Surrogate-model predictions

* 4H-SiC, Si vacancy as a nearest neighbour of the P_C substitutional defect: ML-HSE06 (remark: shallow levels aren't counted) transition level for -1/-2 relative to the VBM 2.39 eV
* polar orthorhombic HfO2, Na occupying one Hf site immediately neighbouring substitutional Sr on the Hf site: ML-predicted HSE06 (remark: shallow levels aren't counted) ε(0/-1) referenced to the valence band edge 1.03 eV
* w-AlN, nearest-neighbor pair of phosphorus in place of one nitrogen atom and calcium substituting for aluminum: surrogate HSE06 defect-pair binding energy for Ca_Al(+1) + P_N(+3) → Ca_Al–P_N(+4) 2.81 eV
* α-Al2O3, Li_Al–V_Al complex in charge state -5: ML-r2SCAN diffusion barrier 2.16 eV
* InGaZnO4, interstitial Ca atom with charge +2, ordered crystalline: ML-predicted r2SCAN long-range migration barrier 1.16 eV
* alpha-quartz SiO2 (space group P3221), one Cu atom in an interstitial position and one Ge atom in place of a host Si atom side by side: ML-predicted HSE06 energy lowering upon pairing, Ge_Si(0) + Cu_i(+2) → Ge_Si–Cu_i(+2) 0.04 eV
* Si-I, nearest-neighbour configuration of the F_i defect and an extra Li atom between lattice sites: ML-predicted HSE06 complex binding energy, F_i(-1) + Li_i(+1) → F_i–Li_i(0) 0.89 eV
* wurtzite GaN, complex of Ca in place of one Ga atom and a Ti atom occupying a Ga site: estimated HSE06 neutral binding energy 3.1 eV